Approximate values from a learned model (not simulated directly):

Formula	Symmetry	Method	Hole density-of-states effective mass [m_0]
CsAuI4	C2/c	ML-r2SCAN+rVV10	3.87
Rb2SnF6 (rubidium hexafluorostannate)	P-3m1, No. 164	ML-r2SCAN	28.4
LiBa2B5O10	P4/mmm, No. 123	ML-r2SCAN	5.5
NaSr2TcN4	P21/m	ML-r2SCAN	5.5
Ag3NbSe3O	R3m, No. 160	ML-r2SCAN+rVV10	1.13
AgMn2InTe4	I-42m, No. 121	ML-r2SCAN+rVV10	2.29
Sr4PbO6	R-3c, No. 167	ML-r2SCAN	7.9
RaSiN2	P-4m2, No. 115	ML-r2SCAN	2.65
Ba3Nb2Si2S12	P21	ML-r2SCAN+rVV10	3.86
Fr2CsBr3	P-3m1, No. 164	ML-r2SCAN+rVV10	9.5
Tl2MoS3	P-1, No. 2	ML-r2SCAN+rVV10	2.39
LaCdSbO	P4/nmm, No. 129	ML-r2SCAN	1.32
Tm3USe2O12	Cm, No. 8	ML-r2SCAN+U	8.2
Ag3Sc7O13F	F-43c, No. 219	ML-r2SCAN+U	8.6
RuBi2(PO4)2	P2/c	ML-r2SCAN+U	7.2
K2WO3S	C2/m	ML-r2SCAN	5.2
Rb2Sr2AlBO12	P-3, No. 147	ML-r2SCAN	9.9
TiMn3Cr2O13	R-3m, No. 166	ML-r2SCAN+U	6.1
La2NiTiO6	C2/m, No. 12	ML-r2SCAN+U	4.1
Th3SbN3	R-3, No. 148	ML-r2SCAN	1.67
WBrI3	P-1	ML-r2SCAN+U+rVV10	3.18
CuAl2AsSe2	Cmc2_1, No. 36	ML-r2SCAN	1.66
ZnGa6Hg3Se11	P-1	ML-r2SCAN	1.97
C32H37BrO5	P1, No. 1	ML-r2SCAN+rVV10	11.2
SrMnOS	Cmc21	ML-r2SCAN	8.8
Mn3S3Sn2O16	P4_12_12, No. 92	ML-r2SCAN+U	12.8
Ba9Tl3InCo3O21	Cc, No. 9	ML-r2SCAN+rVV10	6.3
Na2ReCl6	Fm-3m	ML-r2SCAN+rVV10	4.1
LiAgAl2S4	P6_3mc, No. 186	ML-r2SCAN	4.8
NaPb2P5O15	Pc, No. 7	ML-r2SCAN	4.7
Zn2HoAsO6	C2/c	ML-r2SCAN	6.0
Hg2RuC2Cl14	Cc, No. 9	ML-r2SCAN+rVV10	9.8